Rough figures, taken from calculations and perturbed at random

According to approximate HSE06, a complex of Ga substituting for Sb and Te in place of one Sb atom in zinc-blende GaSb in F-43m (remark: Ga_Sb(0) may not be converged) has a binding energy when E_F lies at the valence band's top of 0.63 eV. According to approximate HSE06, the 1NN complex of Sn on the C sublattice with a single Al atom replacing C in diamond has a complex binding energy for total charge +1 of 3.82 eV. According to approximate HSE06, substitutional arsenic on the germanium sublattice beside aluminum on the germanium site in rutile GeO2 in P42/mnm has a Fermi-level-dependent binding energy at the valence band's top of 0.24 eV. At the approximate HSE06 level, substitutional Mg on the Sc sublattice paired with substitutional N on the O sublattice in bixbyite Sc2O3 shows a binding energy (positive if they attract) (Mg_Sc(-1) + N_O(+3) → Mg_Sc–N_O(+2)) of 2.2 eV. According to approximate HSE06, one S atom in place of a host P atom with a vacancy left by a missing P atom as its nearest neighbour in zinc-blende GaP in F-43m (remark: the host may rearrange around S_P–v_P(0); S_P–v_P can rearrange into a lower defect; v_P can rearrange into a lower defect) has a binding energy when E_F lies at mid-gap of 0.6 eV. At the approximate HSE06 level, the As_Si-V_C pair in 4H-SiC in P63mc shows a binding energy (positive if they attract) (As_Si(+1) + v_C(-2) → As_Si–v_C(-1)) of 2.69 eV. According to approximate HSE06, the F_O-H_i pair in rock-salt MgO has an energy lowering upon pairing, F_O(+1) + H_i(+1) → F_O–H_i(+2) of -0.57 eV. According to approximate HSE06, one La atom in place of a host Zr atom with interstitial F as its nearest neighbour in monoclinic ZrO2 (remark: La_Zr–F_i(+1) can rearrange into a lower defect; the host may rearrange around La_Zr–F_i(+1); a lower state of La_Zr–F_i(+1) may be missing; F_i(+1) can rearrange into a lower defect; F_i can rearrange into a lower defect) has a binding energy (attraction positive) for La_Zr(0) + F_i(+1) → La_Zr–F_i(+1) of 2.71 eV. At the approximate HSE06 level, N on Si's site next to Sb on Si's site in Si-I shows a pair binding energy for a Fermi level at mid-gap of 1.35 eV. According to approximate HSE06, a nearest-neighbor pair of an oxygen vacancy and a germanium atom occupying an yttrium site in cubic Y2O3 (remark: some electrons of Ge_Y(-3) may be the host's own) has a binding energy associated with Ge_Y(-3) + v_O(0) → Ge_Y–v_O(-3) of 1.7 eV. According to approximate HSE06, Sc at a Hf site next to Ti replacing a Hf atom in HfZrO4 in Pc (an ordered alloy) has a stabilization energy of the pair in Sc_Hf(0) + Ti_Hf(0) → Sc_Hf–Ti_Hf(0) of 0.1 eV. According to approximate HSE06, Si substituting for In next to a Sn_In substitution in cubic InP in F-43m has a binding energy (Fermi level at the valence band's top) of -0.14 eV. According to approximate HSE06, the nearest-neighbour pair of Mg substituting for Cu and the Mg-on-Cu substitution in cuprite (Cu2O) (remark: the host may rearrange around Mg_Cu–Mg_Cu(0)) has a binding energy (positive if they attract) (between neutral defects) of 1.89 eV. According to approximate HSE06, the first-neighbour pair formed by O at a site normally held by N and the O_N substitutional defect in beta-Si3N4 in P63/m has a binding energy (positive if they attract) (O_N(+1) + O_N(+1) → O_N–O_N(+2)) of -0.12 eV. At the approximate HSE06 level, a complex of F replacing an O atom and a H interstitial in rutile SnO2 shows an energy lowering upon pairing, F_O(+1) + H_i(+1) → F_O–H_i(+2) of -0.66 eV. At the approximate HSE06 level, the Ge_Ga-Ge_Ga complex in wurtzite GaN shows a Fermi-level-dependent binding energy at the conduction band's bottom of -0.61 eV.